Calculated results with some random noise added

approximate HSE06 gives a V_{Sc}-Mg_{Sc} pair in C-type O₃Sc₂ an acceptor level (0/-1) above Ev of 1.2 eV.
approximate HSE06 predicts that a C_{O}-Al_{Hf} pair in ordered Hf₀.₅Zr₀.₅O₂ in Pc (alloy with ordered site occupancy) has an E_bind for Al_{Hf}′ + C_{O}′′ ⇌ (Al_{Hf}–C_{O})′′′ (isolated defects minus complex) of -0.07 eV.